ML estimates for known or invented materials (not calculations)

## La₃YSe₄ (Cmmm, #65)
ML-r²SCAN+rVV10 results
elastic constant (C33): 124 GPa

## Sc₂TiSiO₂ (P4̄m2, #115)
ML-r²SCAN results
volume: 13.9 Å³/atom

## AlP/Al0.5625Ga0.4375Sb on GaSb(001)
ML-HSE06 + spin-orbit coupling results
predicted first layer's gap: 0.75 eV

## LiDyO₂ (P2₁/c, #14)
ML-r²SCAN+U results
vibrational free energy (200 K): 51.4 meV/atom

## ScGaF6 (R-3)
ML-r²SCAN results
transverse sound speed: 3.10 km/s

## La₅PaCo₅Ag (I4/mcm, #140)
ML-r²SCAN results
interband ε2 (3 eV): 15.3

## Pnma BaSi2O5(100) on P21212 As2SO6(001)
ML-r²SCAN+rVV10 results
interface dipole: -0.94 eV

## Ag₂CoF₄ (Pbca, #61)
ML-r²SCAN+U shifted to the HSE06 gap results
efficiency of an ideal solar cell 0.5 μm thick by direct absorption: 2.8 %

## Cu₅Ni₃N₃ (P6̄2m, #189)
ML-r²SCAN results
largest atomic moment: 0.45 μB

## CaPd₃Zn₂ (P4/mmm, #123)
ML-r²SCAN results
states at the Fermi level: 0.295 per eV per atom

## CaP2Pt4Au4 (Amm2)
ML-r²SCAN results
elastic constant (C44): 27.8 GPa

## C10Li8VO6 (C2/c)
ML-r²SCAN+rVV10 results
magnon bandwidth: 8.3 meV

## Cu5Sn2Te7 (C2)
ML-r²SCAN results
density: 6.13 g/cm³

## Ho3MgAlS7 (P63), at 300 K
ML-r²SCAN results
median speed (heat carriers): 2.43 km/s

## YCuSn₅ (P4/mmm, #123)
ML-r²SCAN results
reflectance (633 nm): 73.0 %

## Er2Hf2O7 (Fd-3m)
ML-r²SCAN results
birefringence: 0.003